Task: estimate the ML-DFT (r2SCAN) result for triclinic Ba2GaHAs4O14 in No. 2.
Answer: predicted energy band gap 4.2 eV

Task: estimate the ML-DFT (r2SCAN) result for a neutral vacancy on the Ca sublattice (VCa) in orthorhombic CaPtCuAl5 in No. 44 (Ca-rich regime).
Answer: defect formation enthalpy ΔHf 3.0 eV

Task: estimate the ML-DFT (r2SCAN) result for a-SiO2 with a V3Tl overlayer (remark: a learned potential made the glass; this method failed a lab check).
Answer: effective work function (EWF) 4.0 eV

Q: What does ML-hybrid DFT (HSE06) give for CoNb2O6 in P42/mnm?
A: The clamped-ion dielectric permittivity ε(∞) is 5.4.

Q: What does an ML model of the study of a defect (r2SCAN, against HSE06's band edges) give for a Ni-on-Si substitution (NiSi) in monoclinic Cu2CdSiSeS3 in No. 5 (remark: further charges may be stable)?
A: The defect formation enthalpy at mid-gap EF under the growth conditions most favourable to the defect is 1.3 eV.

Q: What does ML-r2SCAN+rVV10 give for a-(Ga0.74Al0.19La0.07)2O3 (remark: a learned potential made the glass)?
A: The density is 5.0 g/cm³.

Task: estimate the ML-DFT (r2SCAN) result for amorphous Co37B28Fe13P22 (remark: a learned potential made the glass).
Answer: density 6.7 g/cm³

Q: What does ML-DFT (r2SCAN) give for amorphous W-Co-Mg alloy (19 at.% Co and 7 at.% Mg, balance W) (remark: a learned potential made the glass)?
A: The energy of formation ΔEf is 0.4 eV/atom.

Q: What does an ML model of a dielectric-dependent hybrid + SOC give for the YScO3/La0.5Bi0.5ScO3 heterojunction on a (001) PbSn0.75Ti0.25O3 substrate (remark: this method failed a lab check)?
A: The conduction band discontinuity ΔEc (positive if higher in La0.5Bi0.5ScO3) is -1.9 eV.

Q: What does ML-r2SCAN+rVV10 with HSE06 band edges give for I41/amd YSi2(103) on Cmcm CaPtO3(011) (remark: this method failed a lab check)?
A: The n-type Schottky barrier is 1.5 eV.

Q: What does ML-r2SCAN with HSE06 band edges give for a vacancy on the Ca sublattice (VCa) in orthorhombic ordered Ba0.25Ca0.75O in No. 65 (growth conditions giving the lowest defect formation energy) (remark: further charges may be stable)?
A: The formation energy (EF = Eg/2) is 0.0 eV.

Task: estimate the ML-r2SCAN+rVV10 result for a-Sn-In-Ge-O (cation ratio Sn:In:Ge = 49:39:12) (remark: a learned potential made the glass).
Answer: density 6.5 g/cm³